Formula; Symmetry; Method; Result
tetragonal MgNb2Pd9; P4/mmm; ML-r2SCAN+rVV10, quasi-harmonic to first order; direction-averaged linear expansion coefficient α_L(300 K) computed with the r2SCAN functional 10 10⁻⁶/K
tetragonal La2Sr3Ga5; P4mm; ML-DFT (r2SCAN); G 24 GPa